Estimated by a model fitted to DFT

PtGe2 (110) on top of NiS (11-20); estimated r2SCAN+rVV10; interfacial work of separation 1.2 J m-2
Al (001)–SnO2 (100) interface; estimated r2SCAN+rVV10 (remark: this method failed a lab check: a work of adhesion's change between two substrates); interfacial work of separation 2.7 J m-2
Ti2O (0001) on top of ferroelectric orthorhombic HfO2 (100); estimated r2SCAN+rVV10 (remark: this method failed a lab check: work of separation); interfacial work of separation 3.2 J m-2
NbSe3 (10-1) on top of Ge (111); estimated r2SCAN+rVV10 (remark: this method failed a lab check: work of separation); interfacial work of separation 0.6 J m-2
P63/mcm Hf5Ge3(0001) on R-3m RbErO2(10-14); estimated r2SCAN+rVV10 (remark: this method failed a lab check: work of separation); interfacial work of separation 1.6 J m-2
Ti(0001) on TiSi2(001) (C49 structure); estimated r2SCAN+rVV10 (remark: this method has passed no lab check, and failed one on pairs that react); interfacial work of separation 4.1 J m-2
TiN (100) on top of Sr2PdO3 (001); estimated r2SCAN+rVV10 (remark: this method failed a lab check: work of separation); interfacial work of separation 1 J m-2
TiNiSn (100) on top of hexagonal CuAlO2 (10-10); estimated r2SCAN+rVV10; interfacial work of separation 1 J m-2
Mg (0001)–CoSi2 (110) interface; estimated r2SCAN+rVV10 (remark: this method has passed no lab check, and failed one on pairs that react); interfacial work of separation 2.2 J m-2
Fm-3m CoSi2(110) on P63/mmc Lu(10-10); estimated r2SCAN+rVV10; interfacial work of separation 3.7 J m-2
I4/mcm Ir3Si(001) on Pm-3m HoHg(100); estimated r2SCAN+rVV10; interfacial work of separation 4.7 J m-2
Ni (111)–NaF (110) interface; estimated r2SCAN+rVV10 (remark: this method failed a lab check: a work of adhesion's change between two substrates); interfacial work of separation 0.6 J m-2